# Approximate values from a learned model for known or invented materials (not first-principles results)

CsMnF3 (space group P63/mmc), (10-11) surface
functional: ML-r2SCAN+U+rVV10
surface energy γ: 0.6 J m-2

Cd2 Mg2 S3 Te1 (space group Pmn2_1, No. 31), (100)-oriented surface
functional: ML-r2SCAN+rVV10
surface energy γ: 0.5 J m-2

C8 Ir5 Mg8 Ni4 Rh15 (space group P6_3/mmc, No. 194), carbon vacancy diffusion, path: the easiest
functional: ML-r2SCAN on a learned potential's paths
migration barrier: 2.3 eV

Ir1 Mg1 P1 (space group P4/nmm, No. 129), V_Mg^{×}, Mg-rich
functional: ML-r²SCAN
defect formation energy: 1.2 eV